# Values estimated by a neural network for possibly hypothetical materials (not simulated directly)

ML-r2SCAN gives orthorhombic TmPdSn (Pnma) an enthalpy of formation of -1.0 eV per atom.
ML-HSE06 gives a Cu_i center in rhombohedral Cu3WO6 (R-3) (remark: further charges may be stable) a trap level Et − Ev (+/0) of 2.7 eV.
ML-r2SCAN predicts that Se in dilute solid solution in tetragonal Al (I4/mmm) has a heat of solution with respect to the pure elemental solute of 0.9 eV.
an ML model of the study of adsorption in HSE06+D4 (starting from r2SCAN's structures) gives the (001) surface of Li3NbS4 (I-42m) a H* adsorption energy ΔE_ads (hybrid DFT, HSE06+D4) of 0.7 eV.
ML-HSE06 + SOC gives InP/In0.1875Al0.8125As0.875Sb0.125 grown on In0.1875Ga0.8125As(001) (remark: this method failed a lab check) a CBM of In0.1875Al0.8125As0.875Sb0.125 relative to InP of 0.5 eV.
ML-r2SCAN predicts that cubic Ta3MnZn2C (Fd-3m) has a bare plasma frequency ωpl of 1.9 eV.
ML-r2SCAN gives a PtAl2/BeTe(110) Schottky contact an areal energy density of the interface of 1.0 J m⁻².
an ML model of the study of a defect (r2SCAN, against HSE06's band edges) predicts that an Y_i center in monoclinic TaON (P21/c) (remark: further charges may be stable) has an E_form (mid-gap Fermi level, growth conditions favoring the defect) of 4.2 eV.
ML-r2SCAN+rVV10 gives a film of orthorhombic BaPd(010) on tetragonal HfH2(101) (remark: this method failed a lab check) an ideal work of separation of 1.0 J m⁻².
ML-r2SCAN gives triclinic TlSbBrF3 (P-1) an electronic contribution to the dielectric constant of 3.6.
ML-r2SCAN+rVV10 predicts that triclinic NH3OCl4 (P1) has a shear modulus of elasticity of 5 GPa.
ML-r2SCAN with HSE06 band edges gives a Zr_Gd center in monoclinic Gd2Zr2O7 (C2/m) (remark: further charges may be stable) a trap level Et − Ev (+/0) of 5.0 eV.